According to ML-r2SCAN, the (010) face of HfRhBi in #62 has a surface energy of 0.9 J/m².
According to ML-r2SCAN+rVV10, a RuAl(110) contact to 1L MoS₂ has a unrelaxed work of separation of 1.6 J/m².